Surrogate-model predictions

1. P42/n Zr3Si(100) on Fm-3m Al(100): surrogate r2SCAN+rVV10 work of separation 3.15 J/m²
2. TaNi2 (001)/CaPtO3 (010): surrogate r2SCAN+rVV10 (remark: this method failed a lab check: work of separation) work of separation 3.45 J/m²
3. Li2ZrF6 (10-10)/FeGa3 (111): surrogate r2SCAN+rVV10 work of separation 0.32 J/m²
4. interface between Al3Sc (111) and scheelite-structured CaWO4 (112): surrogate r2SCAN+rVV10 (remark: this method failed a lab check: a work of adhesion's change between two substrates) work of separation 0.87 J/m²
5. interface between Rh (001) and Fe2P-structured Pd2Si (10−11): surrogate r2SCAN+rVV10 (remark: this method has passed no lab check, and failed one on pairs that react) work of separation 3.8 J/m²
6. interface between Sc (0001) and tungsten carbide-structured MoC (10−11): surrogate r2SCAN+rVV10 (remark: this method has passed no lab check, and failed one on pairs that react) work of separation 3.76 J/m²
7. P63/mmc Dy(0001) on Fm-3m NiSi2(110): surrogate r2SCAN+rVV10 work of separation 3.37 J/m²
8. Cr(110) on CaSnO3(001) (orthorhombic perovskite structure): surrogate r2SCAN+rVV10 (remark: this method failed a lab check: a work of adhesion's change between two substrates) work of separation 3.22 J/m²
9. Fm-3m Pd(110) on Pnma BaBr2(100): surrogate r2SCAN+rVV10 (remark: this method failed a lab check: work of separation) work of separation 0.8 J/m²
10. ScPd3 (100)/FeNi (101): surrogate r2SCAN+rVV10 work of separation 3.59 J/m²
11. Co2B (211)/Hf (0001): surrogate r2SCAN+rVV10 work of separation 5.14 J/m²
12. Hf5Si3 (0001)/AgCuS (001): surrogate r2SCAN+rVV10 (remark: this method failed a lab check: work of separation) work of separation 3.5 J/m²
13. CuAu(101) on Y2Si2O7(110) (thortveitite structure): surrogate r2SCAN+rVV10 (remark: this method failed a lab check: a work of adhesion's change between two substrates) work of separation 0.89 J/m²
14. Fm-3m Cu(100) on Pmn21 Cu2CdGeS4(110): surrogate r2SCAN+rVV10 (remark: this method failed a lab check: work of separation) work of separation 1.13 J/m²
15. Y3Ge5 (001)/V3B4 (001): surrogate r2SCAN+rVV10 work of separation 4.43 J/m²
16. ZrN (100)/SnO2 (101): surrogate r2SCAN+rVV10 (remark: this method failed a lab check: work of separation) work of separation 2.9 J/m²